Estimates from a network trained on simulations for known or invented materials (not first-principles results)

* LaNi4Ge6 (lanthanum nickel germanide) [I-42m, #121]: ML-DFT (r2SCAN) permittivity at 633 nm (ε2) 25
* intermetallic La4Hf5Sn4Pd4 [P-4m2, #115]: ML-r2SCAN+rVV10 permittivity at 633 nm (ε2) 19
* Sr3Pd4As4 (strontium palladium arsenide) [Pmmm, #47]: ML-r2SCAN+rVV10 permittivity at 633 nm (ε2) 10
* PtBiNb3Ti4Tb [I-42m, #121]: ML-DFT (r2SCAN) permittivity at 633 nm (ε2) 25
* Sc5Pt2Ge (scandium platinum germanide) [I4/mcm, #140]: ML-DFT (r2SCAN) permittivity at 633 nm (ε2) 15
* FeMn4BaGe2Sb [P4/nmm, #129]: ML-DFT (r2SCAN) permittivity at 633 nm (ε2) 17
* Sr5NaGe5N2 [Pmmn, #59]: ML-DFT (r2SCAN) permittivity at 633 nm (ε2) 7
* intermetallic Y2PtZn3Ga4 [P-4m2, #115]: ML-DFT (r2SCAN) permittivity at 633 nm (ε2) 21
* intermetallic Ca3Ga4Al2 [P-6m2, #187]: ML-DFT (r2SCAN) permittivity at 633 nm (ε2) 22
* Mg6In2O (magnesium indium oxide) [Fm-3m, #225]: ML-DFT (r2SCAN) permittivity at 633 nm (ε2) 31
* intermetallic Y2NiIrAl [Imm2, #44]: ML-DFT (r2SCAN) permittivity at 633 nm (ε2) 15
* intermetallic Ni6Hg5Sn [Cmmm, #65]: ML-DFT (r2SCAN) permittivity at 633 nm (ε2) 13
* intermetallic Y2AgZn3Sn4 [P3m1, #156]: ML-DFT (r2SCAN) permittivity at 633 nm (ε2) 27
* intermetallic La2Pt4AgGa3 [P-4m2, #115]: ML-DFT (r2SCAN) permittivity at 633 nm (ε2) 13
* Ti3TeC [Cmcm]: ML-DFT (r2SCAN) permittivity at 633 nm (ε2) 17
* intermetallic AgZn4Mg [F-43m, #216]: ML-DFT (r2SCAN) permittivity at 633 nm (ε2) 38